According to an ML model of a learned potential, SiAlON glass (26.8 at.% Si, 12.6 at.% Al, 36.3 at.% O and 24.2 at.% N) has a density of 2.75 g/cm³. According to an ML model of a learned potential, amorphous Si86La14 oxide has a density of 2.75 g/cm³. At the ML model of a learned potential level, silicon yttrium lanthanum scandium oxide glass (Si₀.₇₆Y₀.₁₃La₀.₀₇Sc₀.₀₄O₁.₈₈) shows a density of 2.91 g/cm³. At the ML model of a learned potential level, Te-Ge-Sb glass (9 at.% Ge and 5 at.% Sb, balance Te) shows a density of 5.71 g/cm³. According to an ML model of a learned potential, Te-Ga glass (6 at.% Ga, balance Te) has a density of 5.78 g/cm³. At the ML model of a learned potential level, As-Se-Si-Te glass (31 at.% Se, 17 at.% Si and 8 at.% Te, balance As) shows a density of 3.93 g/cm³. According to an ML model of a learned potential, amorphous Ge27As14Se59 has a density of 4.17 g/cm³. According to an ML model of a learned potential, Te-Se-Ge glass (40 at.% Se and 19 at.% Ge, balance Te) has a density of 4.73 g/cm³. According to an ML model of a learned potential, yttrium aluminum silicon lanthanum oxide glass (Al/(Y+Al+Si+La) = 0.3, Si/(Y+Al+Si+La) = 0.12, La/(Y+Al+Si+La) = 0.11) has a density of 4.44 g/cm³. At the ML model of a learned potential level, amorphous Ga32Si13Ge6Te27Se22 shows a density of 4.58 g/cm³. At the ML model of a learned potential level, amorphous Si85Al11La4 oxide shows a density of 2.38 g/cm³. At the ML model of a learned potential level, yttrium silicon magnesium lanthanum oxide glass (Si/(Y+Si+Mg+La) = 0.3, Mg/(Y+Si+Mg+La) = 0.17, La/(Y+Si+Mg+La) = 0.1) shows a density of 4.33 g/cm³. At the ML model of a learned potential level, amorphous Al68Si32 oxynitride with 12% N shows a density of 2.77 g/cm³. At the ML model of a learned potential level, SiMgYON glass (21.2 at.% Si, 14.2 at.% Mg, 3.9 at.% Y, 57 at.% O and 3.6 at.% N) shows a density of 2.91 g/cm³. At the ML model of a learned potential level, GeTaON glass (21.8 at.% Ge, 12.3 at.% Ta, 48.7 at.% O and 17.1 at.% N) shows a density of 5.20 g/cm³. According to an ML model of a learned potential, SiAlON glass (26.2 at.% Si, 11.2 at.% Al, 48.7 at.% O and 13.7 at.% N) has a density of 2.58 g/cm³. At the ML model of a learned potential level, Te-Sb-Si glass (9 at.% Sb and 6 at.% Si, balance Te) shows a density of 5.67 g/cm³. At the ML model of a learned potential level, amorphous Sb89Ta11 oxide shows a density of 4.70 g/cm³. According to an ML model of a learned potential, silicon scandium oxide glass (Si₀.₈₁Sc₀.₁₉O₁.₉₀₅) has a density of 2.38 g/cm³. At the ML model of a learned potential level, Se-As-Si glass (31 at.% As and 6 at.% Si, balance Se) shows a density of 4.01 g/cm³. According to an ML model of a learned potential, Se-S-As-Si glass (25 at.% S, 21 at.% As and 7 at.% Si, balance Se) has a density of 3.45 g/cm³. According to an ML model of a learned potential, Se-Sb-Si glass (18 at.% Sb and 13 at.% Si, balance Se) has a density of 4.28 g/cm³. According to an ML model of a learned potential, amorphous Si72Co28 oxide has a density of 2.51 g/cm³. According to an ML model of a learned potential, SiAlYON glass (21.8 at.% Si, 14.1 at.% Al, 4.4 at.% Y, 36.4 at.% O and 23.3 at.% N) has a density of 3.13 g/cm³.